Properties predicted by machine learning for known or invented materials (not simulated directly):

With an ML model of a learned potential, we obtain for non-crystalline Ta0.73Si0.27O1.52N0.56 a density of 6.0 g/cm³.
Calculations on non-crystalline Ta2O5/P2O5-doped HfO2 (9.7 mol% Ta2O5 and 4 mol% P2O5) with ML-r2SCAN with HSE06's shift (remark: a learned potential made the glass; this method failed a lab check) yield an estimated Tauc gap of 5.1 eV.
Calculations on the (10-12) face of cobalt phosphide Co2P (P-6, No. 174) with ML-r²SCAN yield a surface energy of 1.8 J/m².
Calculations on intermetallic Ag6ZnIn2 (P4_2/mnm, No. 136) with ML-r²SCAN yield an energy of formation of 0.0 eV per atom.
Calculations on Ti(0001)/ML HfS2 with ML-r2SCAN+rVV10 yield a unrelaxed work of separation of 3.2 J/m².
Calculations on the barium cobalt oxide Ba5Co5O14 (C2, No. 5) with ML-r2SCAN+U yield an estimated band gap of 1.1 eV.
Calculations on the YLuO3/Sr0.5Ca0.5ZrO3 heterojunction, (001) orientation, at the in-plane lattice constant of KNbO3 with an ML model of a dielectric-dependent hybrid+SOC (remark: this method failed a lab check) yield a hole barrier from the first layer into the second of 1.0 eV.
Calculations on Pd(111) on B-ended ScB2(11−21) (aluminium diboride structure) with ML-r2SCAN+rVV10 (remark: this method failed a lab check) yield a work of separation of 4.4 J/m².